Estimates, from a fitted model

Columns: ML-estimated indentation hardness [HV]; ML-estimated mean atomic volume [Å³]; ML-estimated enthalpy of formation [eV/atom]; ML-estimated melting temperature [kelvin]; ML-estimated Young's modulus [GPa]
Nb0.2Zr0.8 200 22.1 -0.05 1754 64
Cs4I2O 72 44.4 -1.6 747 14
neodymium pyrogermanate 791 13.26 -2.9 1739 150
HfTa4Ru5 620 15.99 -0.46 2459 220
Mo5GeB2 1600 12.71 -0.36 2367 360
SrLaAgS3 220 24.3 -1.9 1553 73
TaGe 748 16.71 -0.33 1935 230
Zr3Sn2 565 22.3 -0.74 2263 160
GdCr4 510 15.83 0.06 1639 130
Sc3Al5O12 1700 9.92 -3.6 2241 300
SiCo4C4 1200 9.19 0.03 1502 260
Zr5AlO2 (I4/mcm) 800 16.68 -1.7 2066 190
OBW 2400 9.95 -1.2 2276 440
Si7Sn (#227) 900 21.5 0.00 1350 130
Li4Ce3Hf3Ge5C2 565 18.60 -0.67 1572 120
H4Te2PbC6 200 16.12 0.24 612 18
DyTiCo11 460 12.73 -0.14 1542 180
Ti2Sn3Se3 270 21.8 -0.78 1245 90
LuHfTiNbV 330 19.93 -0.07 1570 90
RbYb8Mg2Pd2 120 31.9 -0.35 906 35
NdSrTlS3 190 27.3 -1.9 1495 64
Sc7Fe10 470 15.42 -0.20 1511 130
Nb7Mo3 300 17.16 -0.08 2409 150
Bi2.92Pb0.02Er0.2Te0.81Se1.73S0.32 100 30.1 -0.37 945 48
Zr3Pt 519 20.4 -0.68 1848 120
Ti2IrSe 626 16.32 -0.9 1896 170
ScPt3O 564 14.37 -1.4 1846 210
MgGe2 (Cmcm) 310 21.3 -0.11 856 64
Hf3Co18Ge8C2N5 900 11.23 -0.33 1454 240
Y5Er5Al12Sr4Si6 551 23.0 -0.63 1632 120
MgGe0.94Si0.06N2Yb0.02O0.03 (#33) 1400 11.72 -0.8 1898 230
thulium(III) telluride 210 32.7 -1.5 1809 58